At the ML-HSE06 + SOC level, Si1−xGex (x = 0.875)/In0.875Al0.125As0.1875P0.8125, pseudomorphic on InP(001) (remark: this method failed a lab check) shows a CBO (In0.875Al0.125As0.1875P0.8125 relative to Si0.125Ge0.875) of 0.20 eV.